Approximate values from a learned model for possibly hypothetical materials (not calculations).

1. FrNa2Co3P2 (space group R-3m): ML-r²SCAN cohesive energy 3.3 eV/atom
2. CaMg3BeZn3Cl16 (space group I41/a, No. 88), at 300 kelvin: ML-r2SCAN+rVV10 heat capacity weighted anharmonic linewidth percent of frequency 5.3